Estimates, from a fitted model

# ML-estimated bulk modulus K [GPa]
CoTe0.376F1.504, 64
palladium pernitride, 130
Ga2Zn0.2Hg0.8S4, 49
SnAg3Tl3Te8, 30
NdIrGa3, 110
Co0.75Zn0.25O, 170
Ni7As4, 150
Fe0.9Al0.1, 140
ZnSr2BaSi2O8, 100
Ta0.59Mo0.41, 220
MnAsPd, 90
Zn2GeNa2O5, 79
Ru3N, 290
Gd8Br9Cl3, 28
Na3FeCl5, 24
Cr0.5B0.5OCl, 29
Cr3SbS6, 56
CeHgAsRuO6, 100
Al2Si0.935O4.408F1.7H0.3, 160
Ni2MnO4, 180
K2CeAs2O8, 46
Hg0.85Zn0.15S [P3221], 30
Ta2Co4S9, 44
Re6SbO11, 210
Ni5Be, 190
VMnSb, 80
Ta0.6W0.4Si, 230
W3Fe, 310
Sr3GeO5, 74
Pd3Mn2, 140
In3Sb4O10, 74
orthorhombic Cs2Fe2H8C4I2O13 [Fdd2], 24